formula & symmetry & case & theory & result \\
\hline
BaZn$_{4}$InGaO$_{8}$ & P2$_{1}$ & - & ML-r²SCAN & net moment 0.000 μB per atom \\
K$_{2}$SrBr$_{4}$ & C2/m & - & ML-r2SCAN + spin-orbit coupling & valence spin splitting 0.00 meV \\
AlZn$_{5}$Cu$_{5}$Ru & Cm & - & ML-r²SCAN & lowest plasmon 14.3 eV \\
Ta$_{7}$SiMo$_{14}$ & R$\bar{3}$m & - & ML-r²SCAN & reflectance (550 nm) 60.2 % \\
DyMnCo$_{4}$ & P6$_{3}$mc & - & ML-r²SCAN & resistivity times mean free path along best axis 12.8 ×10⁻¹⁶ Ω m² \\
silver pertechnetate (112) [I4$_{1}$/a] with a tantalum nitride (11$\bar{2}$0) [P$\bar{6}$m2] overlayer & - & - & ML-r2SCAN+rVV10 & interface dipole -0.79 eV \\
CuGaON & Pca2$_{1}$ & - & ML-HSE06 & refractive index 2.32 \\
TlBiP$_{2}$S$_{6}$ & P2$_{1}$ & - & ML-r²SCAN & largest thickness coupling k2 27.40 % \\
Y$_{2}$Pt$_{3}$ & P$\bar{3}$m1 & - & ML-r2SCAN+rVV10 & reflectance (550 nm) 50.1 % \\
Y$_{6}$AuZn$_{5}$ & Cmmm & - & ML-r²SCAN & wavelength (dip in reflectance) 441 nm \\
Ba$_{6}$BSbP$_{2}$O$_{6}$ & P6$_{3}$/mmc & - & ML-r²SCAN & hole mass (in the ab plane) 2.92 m_e \\
Na$_{2}$Tl$_{2}$P$_{2}$S$_{6}$ & C2/m & 300 K & ML-r2SCAN+rVV10 & heat capacity weighted anharmonic linewidth percent of frequency 7.79 \\
Ga$_{7}$Zr$_{5}$ & C2/m & - & ML-r²SCAN & interband ε2 (2 eV) 21.4 \\
CaIn4O7 & C2/c & (001) surface, from the bulk band edges & ML-r²SCAN & electron affinity 4.66 eV \\
GaIr$_{4}$Ag & Pmma & - & ML-r²SCAN & width of hyperbolic range 0.000 eV \\
ordered Ba$_{1.5}$Ca$_{0.5}$Al$_{5}$Ag$_{4}$ & P$\bar{4}$m2 & - & ML-r²SCAN & least unscreened plasma energy over polarisations 2.61 eV \\